monoclinic copper nickel chloride (CuNiCl4) (space group Pc); ML-r2SCAN+U; electron effective mass m*: 9.6 m_0
Ga-1212 Sr2EuCu2GaO7; ML-r²SCAN; electron effective mass m*: 5.2 m_0
trigonal Ra2OClF (space group P3m1); ML-r2SCAN+rVV10; electron effective mass m*: 0.42 m_0
orthorhombic ruthenium diselenide (RuSe2) (space group Pnnm); ML-r²SCAN; electron effective mass m*: 0.66 m_0
tetragonal calcium lead selenide (CaPb4Se5) (space group I4/mmm); ML-r2SCAN+rVV10; electron effective mass m*: 0.191 m_0
ZnBe3Se4 (space group Pmn21); ML-r²SCAN; electron effective mass m*: 0.44 m_0
monoclinic hafnium titanium oxide (HfTi2O6) (space group C2/c); ML-r²SCAN; electron effective mass m*: 4.4 m_0
trigonal aluminum chromium fluoride (Al2CrF9) (space group P-3m1); ML-r2SCAN+U; electron effective mass m*: 6.7 m_0
triclinic yttrium bismuth aluminum oxide (YBiAl2O6) (space group P1); ML-r²SCAN; electron effective mass m*: 0.71 m_0
trigonal SrZrTeO6 (space group P-31c); ML-r²SCAN; electron effective mass m*: 0.79 m_0
monoclinic MnZnCu2Te2P2Se16 (space group P2_1/c); ML-r²SCAN; electron effective mass m*: 2.64 m_0
Rb4NaLi3O4 (space group Cm); ML-r2SCAN+rVV10; electron effective mass m*: 0.46 m_0
monoclinic PdVO4Cl (space group C2/m); ML-r²SCAN; electron effective mass m*: 1.36 m_0
VNb2O7F (space group Pmc21); ML-r²SCAN; electron effective mass m*: 1.22 m_0
TbNd2Mn6O15 (space group Pbam); ML-r2SCAN+U; electron effective mass m*: 1.81 m_0
monoclinic palladium protactinium bromide (PdPaBr6) (space group C2/m); ML-r2SCAN+rVV10; electron effective mass m*: 2.70 m_0
tetragonal Mg5P2Te2 (space group P-4m2); ML-r2SCAN+rVV10; electron effective mass m*: 0.34 m_0
KBrF6 (space group R-3m); ML-r²SCAN; electron effective mass m*: 4.0 m_0
monoclinic barium calcium aluminum fluoride (BaCaAl3F13) (space group P2_1); ML-r²SCAN; electron effective mass m*: 0.57 m_0
monoclinic barium zinc platinum telluride (BaZnPtTe3) (space group P2/m); ML-r²SCAN; electron effective mass m*: 0.37 m_0
triclinic VCoH13C8O2 (space group P-1); ML-r2SCAN+rVV10; electron effective mass m*: 14.6 m_0
trigonal Li2PoBr6 (space group P-31m); ML-r2SCAN+rVV10; electron effective mass m*: 1.08 m_0
orthorhombic RbAuPo (space group Pmma); ML-HSE06 with spin-orbit coupling where it matters, over all directions; electron effective mass m*: 0.276 m_0
orthorhombic thallium fluoride (Tl2F3) (space group Imma); ML-r²SCAN; electron effective mass m*: 1.15 m_0